Lu3Si5/AlAs (110) Schottky contact by ML-r2SCAN with HSE06 band edges (remark: this method failed a lab check) → electron barrier 0.78 eV
Ni2B/InAlAs2 (110) Schottky contact by ML-r2SCAN with HSE06 band edges (remark: this method failed a lab check) → electron barrier 0.47 eV
LaZn/AlGaAs2 (001) Schottky contact by ML-r2SCAN with HSE06 band edges (remark: this method failed a lab check) → electron barrier 0.48 eV
LaSe/diamond (001) Schottky contact by ML-r2SCAN with HSE06 band edges (remark: this method failed a lab check) → electron barrier 4.26 eV
YH2/InAs (110) Schottky contact by ML-r2SCAN with HSE06 band edges (remark: this method failed a lab check) → electron barrier -0.57 eV
PtSn4/3C-SiC (110) Schottky contact by ML-r2SCAN with HSE06 band edges (remark: this method failed a lab check) → electron barrier 0.65 eV
ScSe on β-Ga2O3(100) by ML-r2SCAN with HSE06 band edges (remark: this method failed a lab check) → electron barrier 0.09 eV
ScSn2/Ge (111) Schottky contact by ML-r2SCAN with HSE06 band edges (remark: this method failed a lab check) → electron barrier 0.33 eV
Hf2Au/Ga2AsSb (001) Schottky contact by ML-r2SCAN with HSE06 band edges (remark: this method failed a lab check) → electron barrier -0.02 eV
Rh2P/ZnTe (001) Schottky contact by ML-r2SCAN with HSE06 band edges (remark: this method failed a lab check) → electron barrier 1.37 eV
Ti2Cu3/AlGaN2 (000-1) Schottky contact by ML-r2SCAN with HSE06 band edges (remark: this method failed a lab check) → electron barrier 1.49 eV
LaPt2 on O-terminated diamond(001) by ML-r2SCAN with HSE06 band edges (remark: this method failed a lab check) → electron barrier 4.08 eV